Estimates for ideal, clean interfaces

With ML-predicted r²SCAN+rVV10, we obtain for orthorhombic Ru<sub>2</sub>Si(100) on top of δ-TaNi<sub>3</sub>(001) an ideal work of separation of 4.9 J/m2.
With ML-predicted r²SCAN+rVV10, we obtain for trigonal Ti<sub>2</sub>O(10-10) on top of trigonal HfSe<sub>2</sub>(0001) (remark: this method failed a lab check: work of separation) an ideal work of separation of 1.9 J/m2.
With ML-predicted r²SCAN+rVV10, we obtain for Ccce AuSn4(010) on Pm-3m SmRh(100) an ideal work of separation of 2.8 J/m2.
With ML-predicted r²SCAN+rVV10, we obtain for I-42d AgInS2(101) on I-42d CuInSe2(101) an ideal work of separation of 1.3 J/m2.
With ML-predicted r²SCAN+rVV10, we obtain for hexagonal PdTe(10-10) on top of D019 Ti<sub>3</sub>Al(0001) an ideal work of separation of 2.6 J/m2.
With ML-predicted r²SCAN+rVV10, we obtain for tetragonal WSi<sub>2</sub>(001) on top of cubic Ca(110) an ideal work of separation of 2.6 J/m2.
Calculations on hexagonal HfB<sub>2</sub>(10-11) on top of body-centered cubic Na(110) with ML-predicted r²SCAN+rVV10 yield an ideal work of separation of 1.4 J/m2.
Calculations on body-centered cubic Ta(100) on top of tetragonal Ti<sub>5</sub>Se<sub>4</sub>(100) with ML-predicted r²SCAN+rVV10 yield an ideal work of separation of 2.3 J/m2.
With ML-predicted r²SCAN+rVV10, we obtain for hexagonal Tc(10-11) on top of hexagonal AgCoO<sub>2</sub>(0001) (remark: this method failed a lab check: work of separation) an ideal work of separation of 3 J/m2.
With ML-predicted r²SCAN+rVV10, we obtain for trigonal CaMg<sub>2</sub>As<sub>2</sub>(10-11) on top of tetragonal PbTiO<sub>3</sub>(100) an ideal work of separation of 1.4 J/m2.
Calculations on hexagonal WC(10-10) on top of cubic LiBr(110) with ML-predicted r²SCAN+rVV10 (remark: this method failed a lab check: work of separation) yield an ideal work of separation of 0.3 J/m2.
Calculations on hexagonal Ti<sub>2</sub>AlC(0001) on top of hexagonal YGa<sub>2</sub>(10-11) with ML-predicted r²SCAN+rVV10 yield an ideal work of separation of 3.3 J/m2.